Estimated by a model fitted to DFT

monoclinic ZrO2 (space group P21/c), Cd at the Zr position next to Se at the O position
functional: estimated DFT-HSE06
pairing energy (positive = bound) for Cd_Zr⁰ + Se_O²⁺ ⇌ (Cd_Zr-Se_O)²⁺: 2.6 eV

Au (space group Fm-3m), Ta migration by the vacancy mechanism, fcc, on Au's site, paired with a vacancy of Au
functional: ML-predicted DFT-r2SCAN
migration barrier: 1.12 eV

GaAs (gallium arsenide), Ti at the Ga position next to an interstitial Li atom
functional: estimated DFT-HSE06
pairing energy (positive = bound) for Ti_Ga⁰ + Li_i¹⁺ ⇌ (Ti_Ga-Li_i)¹⁺: 0.05 eV

4H-SiC, Bi at the Si position next to antisite C on the Si sublattice
functional: ML-estimated DFT-HSE06
pairing energy (positive = bound) for Bi_Si¹⁺ + C_Si⁰ ⇌ (Bi_Si-C_Si)¹⁺: 0.27 eV

HfZrO4 (space group Pc), K on Zr's site next to W on Hf's site, an ordered alloy
functional: ML-DFT-HSE06
pairing energy (positive = bound) for K_Zr³⁻ + W_Hf²⁺ ⇌ (K_Zr-W_Hf)¹⁻: 1.49 eV

alpha-Al2O3 (space group R-3c), Li at the Al position next to Sn at the Al position
functional: ML-DFT-HSE06
pairing energy (positive = bound) for Li_Al¹⁻ + Sn_Al¹⁺ ⇌ (Li_Al-Sn_Al)⁰: 0.8 eV

AlN (aluminum nitride), As at the N position next to a vacant N site
functional: ML-DFT-HSE06
pairing energy (positive = bound) for As_N¹⁺ + Va_N¹⁺ ⇌ (As_N-Va_N)²⁺: 0.45 eV

bromellite (BeO), S at the O position next to a vacant Be site
functional: estimated DFT-HSE06
pairing energy (positive = bound) for S_O⁰ + Va_Be²⁻ ⇌ (S_O-Va_Be)²⁻: 1.14 eV

zinc blende ZnS, diffusion of interstitial Pd, q = +2
functional: surrogate DFT-r2SCAN
migration barrier: 0.71 eV

ZrSiO4 (space group I41/amd), F at the O position next to Re at the Zr position
functional: estimated DFT-HSE06
remark: shallow levels aren't counted
(0/1-) level relative to the valence band maximum: 5.18 eV

o-HfO2 (space group Pca21), In at the Hf position next to Re at the Hf position
functional: ML-estimated DFT-HSE06
pairing energy (positive = bound) for In_Hf¹⁻ + Re_Hf⁵⁻ ⇌ (In_Hf-Re_Hf)⁶⁻: -0.46 eV

α-quartz GeO2, Al at the Ge position next to Te at the O position
functional: surrogate DFT-HSE06
remark: shallow levels aren't counted
(0/1-) level relative to the valence band maximum: 3.13 eV

rhombohedral LaAlO3 (space group R-3c), C at the O position next to an interstitial Fe atom
functional: surrogate DFT-HSE06
pairing energy (positive = bound) for C_O⁴⁺ + Fe_i²⁺ ⇌ (C_O-Fe_i)⁶⁺: -0.27 eV

alpha-quartz SiO2, C at the O position next to an O self-interstitial
functional: estimated DFT-HSE06
pairing energy (positive = bound) for Fermi level at the valence band maximum: 4.05 eV

ceria (CeO2) (space group Fm-3m), vacant O site next to an interstitial Cr atom
functional: ML-estimated DFT-HSE06
pairing energy (positive = bound) for Va_O¹⁺ + Cr_i¹⁺ ⇌ (Va_O-Cr_i)²⁺: 0.92 eV

2H-WS2, P at the W position next to a vacant W site
functional: estimated DFT-HSE06
remark: shallow levels aren't counted
(0/1-) level relative to the valence band maximum: 0.25 eV